rhombohedral strontium mercury sulfide Sr4HgS5 (No. 166) by ML-DFT (r2SCAN) → predicted energy band gap 1.76 eV
monoclinic vanadium silver sulfide V7Ag6S19 (No. 4) by ML-r2SCAN+rVV10 → predicted energy band gap 0.00 eV
MgHfCoAg (F-43m) by ML-DFT (r2SCAN) → predicted energy band gap 0.00 eV
orthorhombic hafnium telluride Hf8Te7 (No. 16) by ML-DFT (r2SCAN) → predicted energy band gap 0.00 eV
monoclinic Li8In3Ga2S6O2 (No. 14) by ML-DFT (r2SCAN) → predicted energy band gap 0.39 eV
tetragonal LiZnFeGaNi2 (No. 123) by ML-DFT (r2SCAN) → predicted energy band gap 0.00 eV
CoFe2S4 (Fd-3m) by ML-DFT (r2SCAN) → predicted energy band gap 0.00 eV
MgNi5As4 (P-3m1) by ML-DFT-PBEsol → predicted energy band gap 0.00 eV